Machine-learning estimates, not calculations

Compound, Space group, System, Functional, Remark, Result
monoclinic ZrO2, -, C interstitial with charge +2, estimated HSE06, -, hopping barrier for long-range diffusion 1.42 eV
"crystalline InGaZnO4, with Ga and Zn ordered in rows", -, Fe_In-V_In pair, ML-estimated HSE06, shallow levels aren't counted, +1/0 thermodynamic level (from VBM) 0.51 eV
α-SnO, P4/nmm, F atom at an interstitial site beside W on the Sn site, ML-predicted HSE06, -, binding energy at E_F = the conduction band's bottom 0.46 eV
monoclinic HfO2, P21/c, interstitial Co next to interstitial Li, estimated HSE06, shallow levels aren't counted, +3/+2 ionization level above the VBM 2.53 eV
bulk hexagonal BN, -, complex of the Cu_i defect and F on the N sublattice at nearest-neighbour separation, ML-predicted HSE06, -, stabilization energy of the pair in F_N(0) + Cu_i(-1) → F_N–Cu_i(-1) 3.16 eV
3C-SiC, F-43m, interstitial vanadium atom complexed with a silicon monovacancy, ML-predicted DFT-HSE06, shallow levels aren't counted, E(2+/+) - E_VBM 0.83 eV
alpha-quartz GeO2, -, In on Ge's site next to interstitial K, estimated HSE06, -, binding energy (positive if they attract) (In_Ge(0) + K_i(+1) → In_Ge–K_i(+1)) 0.48 eV
wurtzite AlN, -, Cr_i interstitial beside As at a N site, ML-predicted HSE06, -, pair binding energy for a Fermi level at the conduction band's bottom 0.67 eV